Neural-network predictions for known or invented materials (not calculations):

| crystal | symmetry | case | method | remark | result |
|---|---|---|---|---|---|
| Ba$_{4}$Ti$_{3}$O$_{10}$ | #42 | F$_{O}$ center | ML-r2SCAN with HSE06 band edges | further charges may be stable | (+1/0) defect level above the top of the valence band 3.5 eV |
| Rb$_{2}$SnTe$_{2}$Se | #2 | - | ML-r2SCAN+rVV10 | - | bulk modulus B 13 GPa |
| amorphous Ge13Si19S68 | - | - | ML-r2SCAN+D3 | a learned potential made the glass | energy of formation -0.5 eV atom⁻¹ |
| Hf$_{4}$Ru$_{5}$Zn | #166 | (0001) facet | ML-DFT-r2SCAN | - | surface energy 2.5 J m-2 |
| ZrZn | P4/mmm | - | ML-DFT-r2SCAN | - | ρ(300 K) 28 micro-ohm cm |
| AcH$_{2}$(110) (Fm-3m) on top of InSe(0001) (P-6m2) | - | - | ML-r2SCAN+rVV10 with HSE06 band edges | this method failed a lab check | n-type barrier height 0.3 eV |
| CsBiTe$_{2}$ | #14 | - | ML-r2SCAN+rVV10 | - | valence-band hole effective mass 1.3 m_0 |
| HfC(100)–monolayer SnSe interface | - | - | ML-r2SCAN+rVV10 with HSE06 band edges | this method failed a lab check | n-type barrier height 0.9 eV |